Estimates, from a fitted model

# ML-estimated nanoindentation hardness [HV]; ML-estimated thermal conductivity λ [W/(m K)]; ML-estimated energy of formation [eV/atom]; ML-estimated compression modulus [GPa]; ML-estimated shear modulus G [GPa]
Be0.8Ca0.2O 1027 8.1 -3.11 143 90
HBMo 1501 55 -0.24 251 160
TiAs₀.₉₉P₀.₀₁ 683 14.0 -1.00 117 71
Ag3P 190 26.3 0.03 81 25
GaYBa₃As₄ 343 0.92 -1.24 42.4 26
AgSrSmS₃ 226 1.13 -1.83 58 31
cobaltic sulfide 683 7.7 -0.53 104 60
PrNaS₂ 215 2.54 -2.05 44.2 27
Co₇V₂Al₃O₇ 792 5.2 -1.73 187 80
CrAlIr 870 20.8 -0.56 203 110
Mn₁.₈Sn₂V₁.₂ (Pnma) 381 3.25 -0.11 90 53
NSi 1511 101 -1.19 87 78
Gd₅In₃O₁₂ 845 5.3 -3.10 146 58
SrGeAl₂S₆ (R3) 483 1.08 -1.33 40.5 22
GeRh₃Sc 561 3.88 -0.84 193 80
Ba₀.₉₄Sr₀.₀₆Hg₃ 118 10.1 -0.45 33.4 15